Estimates for ideal, clean interfaces

With ML-r2SCAN+rVV10, we obtain for P4$_2$/mnm IrO$_2$(101) with a Pm$\bar{3}$m CoAl(110) overlayer a W$_{sep}$ of 3.44 J m⁻².
Calculations on I$\bar{4}$2d ZnGeAs$_2$(110) with a Pm$\bar{3}$m PbTiO$_3$(110) overlayer with ML-r2SCAN+rVV10 yield a W$_{sep}$ of 1.2 J m⁻².
With ML-r2SCAN+rVV10, we obtain for I41/amd Mo2N(101) on Pm-3m VTc(110) a W$_{sep}$ of 5.43 J m⁻².
With ML-r2SCAN+rVV10, we obtain for Fd$\bar{3}$m ZnCr$_2$O$_4$(100) with a R$\bar{3}$ MgTiO$_3$(0001) overlayer a W$_{sep}$ of 2.17 J m⁻².
Calculations on Fm$\bar{3}$m TbN(100) with an Im$\bar{3}$m Li(110) overlayer with ML-r2SCAN+rVV10 (remark: this method failed a lab check: work of separation) yield a W$_{sep}$ of 1.22 J m⁻².
With ML-r2SCAN+rVV10, we obtain for Ir(111) on WSi2(101) (molybdenum disilicide structure) (remark: this method has passed no lab check, and failed one on pairs that react) a W$_{sep}$ of 4.45 J m⁻².
With ML-r2SCAN+rVV10, we obtain for Fm$\bar{3}$m YN(100) with an I4/mcm Hf$_2$Si(101) overlayer (remark: this method failed a lab check: work of separation) a W$_{sep}$ of 1.47 J m⁻².
With ML-r2SCAN+rVV10, we obtain for F$\bar{4}$3m LiAlSi(110) with a P6/mmm YCo$_5$(0001) overlayer (remark: this method failed a lab check: work of separation) a W$_{sep}$ of 3.05 J m⁻².
With ML-r2SCAN+rVV10, we obtain for the CuAu(101)–rutile-structured GeO$_2$(100) interface (remark: this method failed a lab check: a work of adhesion's change between two substrates) a W$_{sep}$ of 0.62 J m⁻².
Calculations on Pnma ZrPtGe(100) with a Pmmn Ag$_3$Sn(001) overlayer with ML-r2SCAN+rVV10 yield a W$_{sep}$ of 2.76 J m⁻².
With ML-r2SCAN+rVV10, we obtain for Pm$\bar{3}$m ScRh$_3$(100) with an Im$\bar{3}$m Ta(110) overlayer a W$_{sep}$ of 6.33 J m⁻².
With ML-r2SCAN+rVV10, we obtain for I4/m Ti$_5$Te$_4$(110) with a Fdd2 Y$_3$Ge$_5$(010) overlayer a W$_{sep}$ of 0.93 J m⁻².